Estimates from a network trained on simulations for real and hypothetical materials.

Task: estimate the ML-r2SCAN+rVV10 with HSE06 band edges result for BeO(10−10) (wurtzite structure) covered by Pt(111).
Answer: ΦBn 6.16 eV

Task: estimate the ML model of the study of adsorption in HSE06 (starting from r2SCAN+rVV10's structures) result for a (100) slab of Ba3Hf2O7 in Cmc21, #36.
Answer: adsorption energy E_ads of O at the HSE06 level 2.54 eV

Task: estimate the ML-HSE06 + spin-orbit coupling result for the CdS1−xSex (x = 0.375)–Zn0.25Mg0.75Se0.75Te0.25 heterointerface (substrate: InP(001)) (remark: this method failed a lab check).
Answer: Ec(Zn0.25Mg0.75Se0.75Te0.25) - Ec(CdS0.625Se0.375) 1.11 eV

Task: estimate the ML-r2SCAN+rVV10 result for Pt3Sn(111) on YSi(111) (CrB structure) (remark: this method failed a lab check).
Answer: interfacial cleavage energy 3.12 J/m^2

Q: What does ML-r2SCAN give for La12SnSi4O28 in P1, #1?
A: The shear modulus is 47.4 GPa.

Task: estimate the ML-r2SCAN+rVV10 with HSE06 band edges result for Sn-ended CaSnO3(010) (orthorhombic perovskite structure) covered by Sn(100).
Answer: ΦBn 1.14 eV

Task: estimate the ML-r2SCAN result for a stack with a mixed oxide of aluminum (75%) and protactinium (25%) between amorphous SiO2 and amorphous HfO2 (remark: a learned potential made the glass; this method failed a lab check; the HfO2 is largely crystalline).
Answer: ΔVth 0.114 V

Q: What does ML-r2SCAN give for a-Al0.68Mg0.27Si0.05O1.39 (remark: a learned potential made the glass)?
A: The formation energy per atom (ΔEf) is -3.05 eV/atom.

Task: estimate the ML-r2SCAN with HSE06 band edges result for In replacing Si in Be4SiGe3P8 in C2, #5 (in the growth regime where the defect forms most readily) (remark: further charges may be stable).
Answer: defect formation energy with EF halfway between the VBM and CBM 0.73 eV

Task: estimate the ML-r2SCAN+rVV10 with HSE06 band edges result for the tetragonal CuAl2(101)/orthorhombic MgB7(011) contact (remark: this method failed a lab check).
Answer: ΦBn 1.06 eV

Q: What does ML-r2SCAN+U give for BeCoPdF6 in P-31c, #163?
A: The estimated Eg is 1.88 eV.

Q: What does ML-r2SCAN give for CdSiP2 in Pna21, #33 (remark: without LO-TO splitting)?
A: The top zone-centre optical mode is 494 cm^-1.